Surrogate-model predictions for possibly hypothetical materials (not simulated directly)

Calculations on a-AlYGeOx (Al:Y:Ge = 51:31:18) with ML-r2SCAN meta-GGA (remark: a learned potential made the glass) yield a static dielectric constant of 11.6.
With ML-r²SCAN+rVV10, we obtain for a-SnAlInOx (Sn:Al:In = 46:40:14) (remark: a learned potential made the glass) a dens. of 5.56 g/cm3.
With ML-r²SCAN+rVV10, we obtain for a neutral Se vacancy in Ca4PoSe3 (R-3m) (Se-rich) a formation energy E_f of 5.14 eV.
Calculations on Hf2Nb2Al3 (P6/mmm) with ML-r2SCAN meta-GGA yield a free-carrier plasma frequency of 3.40 eV.
With ML-r²SCAN+rVV10 with HSE06 band edges, we obtain for Rb on the S site in monoclinic Rb2Ca2US6 (C2/m) (remark: further charges may be stable) a transition level ε(1+/0) measured from the VBM of 1.69 eV.
Calculations on tetragonal Zr3Ge(110)/orthorhombic YGe3(001) with ML-r²SCAN+rVV10 (remark: this method failed a lab check) yield a work of separation of 3.31 J/m^2.
Calculations on triclinic Mg2Ni2MoW3S14O2 (P1) with ML-r²SCAN+rVV10 yield a modulus of elasticity in shear of 15.7 GPa.
Calculations on a TiTe2 contact to InSe monolayer with ML-r²SCAN+rVV10 with HSE06 band edges (remark: this method failed a lab check) yield a ΦBn of 0.92 eV.
With an ML model of a dielectric-dependent hybrid + SOC, we obtain for β-Ga2O3/β-Al0.75In0.5Ga0.75O3 on β-AlIn0.25Ga0.75O3(−201) (remark: this method failed a lab check) a valence-band edge of β-Ga2O3 above that of β-Al0.75In0.5Ga0.75O3 of -0.34 eV.
Calculations on Ca3YTa3Si8 (Pmma) with ML-r2SCAN meta-GGA yield a modulus of elasticity in shear of 70 GPa.
Calculations on a-SiTaOx (Si:Ta = 68:32) with ML-r²SCAN+rVV10 (remark: a learned potential made the glass) yield a dens. of 3.96 g/cm3.
With ML-r2SCAN meta-GGA, we obtain for orthorhombic Cu2SiS3 (Imm2) a hole mass of 0.68 m0.
Calculations on a-BSiAlOx (B:Si:Al = 50:42:8) with ML-r²SCAN+rVV10 (remark: a learned potential made the glass) yield a formation energy per atom of -2.77 eV atom⁻¹.
Calculations on orthorhombic Rb3I2Br (Immm) with ML-r²SCAN+rVV10 (remark: without LO-TO splitting) yield an ω_max(Γ) of 116 cm⁻¹.
Calculations on Zr8MnIr6 (C2/c) with ML-r2SCAN meta-GGA yield a free-carrier plasma frequency of 2.38 eV.
With ML-HSE06 + SOC, we obtain for MgSe/In0.1875Ga0.8125As0.875P0.125 on InP(001) (remark: this method failed a lab check) a valence-band edge of MgSe above that of In0.1875Ga0.8125As0.875P0.125 of -1.86 eV.
Calculations on rhombohedral CdCl2(0001)/HfO2(011) (Pbca), coincidence cell 2 with ML-r²SCAN+rVV10 (remark: this method failed a lab check) yield a work of separation of 0.35 J/m^2.
Calculations on Ni3Cu (Pnma) with ML-r2SCAN meta-GGA yield a formation energy of 0.06 eV atom⁻¹.
With ML-r2SCAN meta-GGA, we obtain for the hexagonal BaLaZn4 (10-11) surface (P6/mmm) an E_surf of 0.77 J/m^2.
Calculations on the Al(001)–Li2CO3(001) interface with ML-r²SCAN+rVV10 with HSE06 band edges yield a ΦBn of 3.29 eV.
With ML-r²SCAN+rVV10 with HSE06 band edges, we obtain for a trigonal MgAl2C2(10-11)/monoclinic Ta2O5(110) stack a valence-band edge of MgAl2C2 above that of Ta2O5 of 3.45 eV.
Calculations on a Fe substitutional on Er in rhombohedral NaErS2 (R-3m) with ML-DD-RSH-CAM (remark: further charges may be stable; 4f levels left out) yield a transition level ε(1+/0) measured from the VBM of 0.19 eV.
With ML-HSE06 hybrid DFT, we obtain for orthorhombic Sr3Sc4S9 (Pna2_1) a predicted E_gap of 2.66 eV.
Calculations on the Rh(111)–LaAlO3(11−20) interface with ML-r²SCAN+rVV10 with HSE06 band edges yield a ΦBn of 2.03 eV.
With ML-r²SCAN+rVV10 on a learned potential's paths, we obtain for Te diffusing interstitially in monoclinic Cs3AsTe3 (C2/c) (ion charge: 3, path: the easiest) a diffusion energy barrier of 0.47 eV.
With ML-HSE06 hybrid DFT, we obtain for rhombohedral AlGe2NTe6 (R3) a predicted E_gap of 0.94 eV.
With ML-r2SCAN meta-GGA, we obtain for amorphous Pb48Al32Hf20 oxide (remark: a learned potential made the glass) a static dielectric constant of 17.3.
Calculations on the melilite-type Eu2MgSi2O7 (001) surface with ML-r2SCAN meta-GGA yield a r²SCAN adsorption energy of H of -0.06 eV.
Calculations on monoclinic TaSbAs (C2/m) with ML-r2SCAN meta-GGA yield a predicted E_gap of 0.00 eV.
With ML-r²SCAN+rVV10, we obtain for the (2-1-13) surface plane of rhombohedral (Se6)(Te3Se3) (R3) an E_surf of 0.25 J/m^2.
Calculations on tetragonal PdSn2 (I4/mmm) with ML-r2SCAN meta-GGA yield a formation energy of -0.26 eV atom⁻¹.
With ML-r2SCAN meta-GGA, we obtain for the yttrium–platinum anti-site defect pair in tetragonal Pt5YTi (P4/mmm) (charge: 0) an antisite pair formation energy (nearby sites) of 3.49 eV.